compound & space group & functional & least unscreened plasma energy over polarisations [eV] \\
\hline
tetragonal Cr$_{5}$V$_{4}$W & P4/mmm & ML-DFT-r2SCAN & 4.28 \\
tetragonal Al$_{5}$Ga$_{3}$Ti$_{2}$Zn$_{4}$Zr$_{4}$ & P4/mbm & ML-DFT-r2SCAN & 2.31 \\
tetragonal BiCaCo$_{2}$Ru & P-4m2 & ML-DFT-r2SCAN & 2.11 \\
monoclinic STaTe$_{2}$V$_{2}$ & C2/m & ML-r2SCAN+rVV10 & 0.70 \\
orthorhombic Eu$_{7}$Na$_{7}$Se$_{15}$Sn & Pmn2$_{1}$ & ML-r2SCAN+rVV10 & 0.25 \\
hexagonal Ga$_{9}$KNi$_{2}$ & P-62m & ML-DFT-r2SCAN & 3.75 \\
tetragonal Rh$_{6}$SnW & P4/mmm & ML-DFT-r2SCAN & 3.92 \\
tetragonal AuHfSrZn & P4mm & ML-DFT-r2SCAN & 2.12 \\
tetragonal CrCu$_{3}$Hf$_{4}$ & I4/mmm & ML-DFT-r2SCAN & 2.93 \\
monoclinic La$_{2}$LiRu$_{2}$ & C2/c & ML-DFT-r2SCAN & 1.96 \\
hexagonal Co$_{24}$CsGe$_{26}$ & P6/mmm & ML-DFT-r2SCAN & 0.87 \\
monoclinic AuNb$_{5}$Se$_{6}$ & C2/m & ML-DFT-r2SCAN & 1.23 \\